Formula	Symmetry	Method	Estimated gap at face [eV]
(110) Li2C2O4·10H2O surface	C2/m	ML-r2SCAN+rVV10	4.1
(010) potassium vanadium trioxide surface	Pbcm	ML-DFT-r2SCAN	3.2
(001) Sr2NiN2 surface	I4/mmm	ML-DFT-r2SCAN	0.9
(101) TiNi12O15 surface	P-4	ML-r2SCAN+U	0.4
(100) Ca2AlSbO6 surface	Fm-3m	ML-DFT-r2SCAN	2.6
(100) Be2Si2As3N surface	C2	ML-DFT-r2SCAN	0.6
(123) Ca2SnS3 surface	Immm	ML-DFT-r2SCAN	1.6
(001) Li5InS4 surface	P2_1/m	ML-DFT-r2SCAN	3.0
(101) K2SeI6 surface	P4/mnc	ML-r2SCAN+rVV10	1.4
(010) zinc metavanadate surface	Pbcn	ML-DFT-r2SCAN	2.2
(001) C2H7YO8S surface	P-1	ML-r2SCAN+rVV10	5.5
(0001) Ba4PtTi3O12 surface	R-3m	ML-DFT-r2SCAN	1.9
(1-11) Au2PbF8 surface	P-1	ML-r2SCAN+rVV10	1.9
(112) GdYH2O2 surface	P-4m2	ML-DFT-r2SCAN	3.2
(133) LiH4IO6·H2O surface	P-1	ML-r2SCAN+rVV10	3.4
(110) SrFeB3O7 surface	Cmme	ML-r2SCAN+U	2.2